Surrogate-model predictions.

1. IrLa3S2Se10Ti3 (10-17) (R-3m): ML-r2SCAN+rVV10 E_vac − E_VBM 5.35 eV
2. CuNaTe (112) (I41md): ML-r2SCAN+rVV10 E_vac − E_VBM 4.11 eV
3. Ag2Be9S10 (P-4m2), (001) surface: ML-r2SCAN meta-GGA E_vac − E_VBM 3.92 eV
4. Ga2V3S6 (P-3m1), (0001) surface: ML-r2SCAN+rVV10 E_vac − E_VBM 4.24 eV
5. Cl6Fr2KLu (100) (Fm-3m): ML-r2SCAN+rVV10 E_vac − E_VBM 6.43 eV
6. Hg2Se4Si (010) (Pc): ML-r2SCAN+rVV10 E_vac − E_VBM 5.87 eV
7. AgO2P (01-12) (R-3m): ML-r2SCAN meta-GGA E_vac − E_VBM 5.25 eV
8. Mg5Na2O23P4V8 (010) (P-1): ML-DFT (PBEsol) E_vac − E_VBM 2.98 eV
9. O6ScY3 (110) (Cmc21): ML-r2SCAN meta-GGA E_vac − E_VBM 5.47 eV
10. cesium monosilicide (101) (P42/nmc): ML-r2SCAN+rVV10 E_vac − E_VBM 2.04 eV
11. F4HgRb (11-1) (C2/c): ML-r2SCAN meta-GGA E_vac − E_VBM 7.43 eV
12. NiCdF4 (C2/c), (11-2) surface: ML-r2SCAN+U E_vac − E_VBM 7.73 eV
13. C14H10S5 (P-1), (001) surface: ML-r2SCAN+rVV10 E_vac − E_VBM 4.47 eV
14. Ca2NiO6W (11-2) (P21/c): ML-r2SCAN meta-GGA E_vac − E_VBM 6.12 eV
15. Bi2O6SiSr (001) (P21/c): ML-r2SCAN meta-GGA E_vac − E_VBM 4.81 eV
16. trihafnium tetranitride (11-20) (P63/m): ML-r2SCAN meta-GGA E_vac − E_VBM 4.98 eV
17. copper tantalum nitride (0001) (R-3m): ML-r2SCAN meta-GGA E_vac − E_VBM 4.53 eV
18. ZnSn2Cl6 (P1), (11-2) surface: ML-r2SCAN+D4 E_vac − E_VBM 7.02 eV
19. HfPr2S5 (101) (Pnma): ML-r2SCAN meta-GGA (remark: 4f levels left out) E_vac − E_VBM 5.35 eV
20. GdO3V (121) (Pnma): ML-r2SCAN+rVV10 E_vac − E_VBM 3.94 eV
21. Cu2MgS2Se2Si (010) (Pmn21): ML-r2SCAN meta-GGA E_vac − E_VBM 5.19 eV
22. Na2Be5O6 (P-4m2), (101) surface: ML-r2SCAN meta-GGA E_vac − E_VBM 4.85 eV
23. Ni(NO3)2·2H2O (100) (P21/c): ML-r2SCAN+U+rVV10 E_vac − E_VBM 7.34 eV
24. Ga2MgO6Te (10-1) (C2/c): ML-r2SCAN meta-GGA E_vac − E_VBM 6.48 eV